Estimates, from a fitted model

Columns: ML-estimated volume per atom [Å³]; ML-estimated Debye temperature Θ_D [K]; ML-estimated Young's modulus [gigapascals]
SrFe2PN: 14.8 409 180
TbCoS3: 17.9 335 120
WSO: 14.7 313 160
lanthanum oxide (La<sub>3</sub>O): 27 211 76
PtSe<sub>2</sub>Br: 23 173 44
K<sub>23</sub>As<sub>12</sub>Pb<sub>9</sub>: 34 161 24
GeTe<sub>2</sub>C<sub>10</sub>Br<sub>2</sub>O<sub>10</sub>: 19.0 185 15
KTlSb<sub>4</sub>O<sub>12</sub>: 13.8 375 130